Values estimated by a neural network for known or invented materials:

When Co3TeO8 (#4) is calculated with ML-r²SCAN+U, the electron effective mass is 6.7 electron masses.